Task: estimate the ML-r2SCAN+D3 result for amorphous Ge20Sb13Se52Te15 (remark: a learned potential made the glass).
Answer: predicted gap without tail states 1.49 eV

Task: estimate the ML-r2SCAN+D3 result for amorphous Sb15Se74Si11 (remark: a learned potential made the glass).
Answer: predicted gap without tail states 1.45 eV

Task: estimate the ML-r2SCAN+D3 result for amorphous As50S21Si29 (remark: a learned potential made the glass).
Answer: predicted gap without tail states 1.69 eV

Q: What does ML-r2SCAN give for amorphous GaOxNy (N/(N+O) = 0.35) (remark: a learned potential made the glass)?
A: The predicted gap with tail states is 2.32 eV.

Q: What does ML-HSE06 give for amorphous Sb12Se88 (remark: a learned potential made the glass)?
A: The predicted gap without tail states is 1.79 eV.

Task: estimate the ML-r2SCAN result for amorphous Si0.5Mg0.42Ti0.08O1.58 (remark: a learned potential made the glass).
Answer: predicted gap with tail states 3.25 eV

Q: What does ML-r2SCAN give for amorphous Mg41La34Si25 oxide (remark: a learned potential made the glass)?
A: The predicted gap with tail states is 4.17 eV.

Task: estimate the ML-r2SCAN result for amorphous Mg38As35La27 oxide (remark: a learned potential made the glass).
Answer: predicted gap with tail states 3.83 eV

Task: estimate the ML-r2SCAN result for amorphous Al47Y29Si24 oxide (remark: a learned potential made the glass).
Answer: predicted gap with tail states 4.45 eV

Q: What does ML-HSE06 give for amorphous Al43Ta31Sc13Ge13 oxide (remark: a learned potential made the glass)?
A: The predicted gap with tail states is 5.02 eV.

Q: What does ML-HSE06 give for amorphous Si0.53Y0.34Ta0.08Ti0.05O1.87 (remark: a learned potential made the glass)?
A: The predicted gap with tail states is 4.92 eV.

Q: What does ML-HSE06 give for amorphous Si0.57Al0.43OxNy (N/(N+O) = 0.07) (remark: a learned potential made the glass)?
A: The predicted gap with tail states is 5.04 eV.